Approximate values from a learned model for materials that may not exist (not calculations)

Crystal	Space group	Case	Theory	Remark	Result
HgSb2	P-3m1	-	ML-PBEsol with spin–orbit coupling	-	electrical resistivity at 300 K 24 μΩ-cm
Ba7 Cu16 Ho1 O16	I-42m, tetragonal	-	ML-r2SCANh	4f levels left out	predicted bandgap 0.0 eV
hexagonal AlB2(10-11) deposited on cubic TiNiSn(110)	-	-	ML-r2SCAN+rVV10 with HSE06 band edges	this method failed a lab check	n-type SBH 0.0 eV
amorphous Al59Ga41 oxide	-	-	ML-r²SCAN	a learned potential made the glass	εs 10
C1 P6 Te8	Fm-3m, cubic	-	ML-r2SCAN, quasi-harmonic to first order	-	r²SCAN orientation-averaged coefficient of linear thermal expansion at 300 K 19 ppm/°C
Na8Cu5Ni3Ag3Sn3O18	C2/m	-	ML-r²SCAN	-	static dielectric constant κ 11
cubic Na2S(111)/hexagonal WS2(0001)	-	-	ML-r2SCAN+rVV10 with HSE06 band edges	-	valence band offset Ev(film) − Ev(substrate) 0.3 eV
Hf4ZnGa3	Pmm2	-	ML-r²SCAN	-	heat of formation -0.5 eV atom⁻¹
Nb2 Ni1 O10 Ta2	P21/c, monoclinic	-	ML-r2SCAN+U and HSE06	-	clamped-ion dielectric permittivity ε(∞) 5.8
ScRh in contact with AlGaSb2(001)	-	-	ML-r²SCAN	-	interfacial energy 0.4 J m⁻²
Ni	Pm-3n	dilute Si solute	ML-r²SCAN	-	solution enthalpy referenced to the pure solute element -1.5 eV
Ge1 Mg1 N2	I-42d, tetragonal	(110) face, from the bulk band edges	ML-HSE	-	ionization potential (IP) 6.4 eV
a-Al0.77Zr0.23O0.646N0.646	-	-	ML-r²SCAN	a learned potential made the glass	εs 14
MnSi on InAlAs2(001)	-	-	ML-r2SCAN with HSE06 band edges	this method failed a lab check	n-type SBH 0.5 eV
Ge1 P1 Sc4 Se2	P2/m, monoclinic	-	ML-r²SCAN	-	plasma frequency ωp 3.8 eV
S2 Se6 Ti3 Tl1 V3	P-6, hexagonal	-	ML-r²SCAN	-	shear modulus of elasticity 38 GPa
Cl1 H3 O5	P21/c, monoclinic	-	ML-HSE	-	predicted bandgap 8.1 eV
ThBi	P213	-	ML-r²SCAN	-	incompressibility 76 GPa
ScRuPdZn	Pmmm	-	ML-r²SCAN	-	predicted bandgap 0.0 eV
GaSb/AlP0.125As0.875 heterostructure on a (001) GaSb substrate	-	-	ML-HSE06 with spin–orbit coupling	this method failed a lab check	valence band offset Ev(first layer) − Ev(second layer) 0.8 eV
Ba5GeP2	Pnma	-	ML-r²SCAN	-	predicted bandgap 0.5 eV
InAs/AlAs0.125P0.25Sb0.625 heterostructure on a (001) InP substrate	-	-	ML-HSE06 with spin–orbit coupling	this method failed a lab check	conduction band offset Ec(second layer) − Ec(first layer) 1.0 eV
Ge2 Pt1 Ru1 Zr2	I-42d, tetragonal	V(Ge) center	ML-HSE	further charges may be stable	E(0/-) - E_VBM 0.8 eV
amorphous 76.5TiO2·17.6Al2O3·5.9GeO2	-	-	ML-r2SCAN+rVV10	a learned potential made the glass	mass density ρm 3.8 g/cm³
rutile-structured ZnF2(110)/Ti(0001) interface	-	-	ML-r2SCAN+rVV10 with HSE06 band edges	-	n-type SBH 1.1 eV
O1 Zn1	Fm-3m, cubic	H(i) center	an ML model of the study of a defect (r2SCAN, against HSE06's band edges)	further charges may be stable	defect formation enthalpy at mid-gap EF under the growth conditions most favourable to the defect 0.8 eV
Al0.6875In0.3125P/Ga0.4375In0.5625P heterostructure on a (001) GaAs substrate	-	-	ML-HSE06 with spin–orbit coupling	this method failed a lab check	conduction band offset Ec(second layer) − Ec(first layer) 0.1 eV
KLi2AcBi2	P-3m1	Li on Bi's site, in the growth that favours it most	ML-r2SCAN with HSE06 band edges	further charges may be stable	defect formation energy with EF halfway between the VBM and CBM 1.6 eV
As2 In8 P4 Pt16 Sr3	C2/m, monoclinic	(001) face	ML-r²SCAN	-	vacuum work function 4.3 eV
monolayer HfSe2 on VS2	-	-	ML-r2SCAN+rVV10	-	ideal work of separation (unrelaxed) 0.3 J m⁻²
monolayer MoSi2N4 on Ta(100)	-	-	ML-r2SCAN+rVV10	-	ideal work of separation (unrelaxed) 0.9 J m⁻²
amorphous 78GeO2·22Al2O3	-	-	ML-HSE	a learned potential made the glass	predicted band gap including tail states 4.7 eV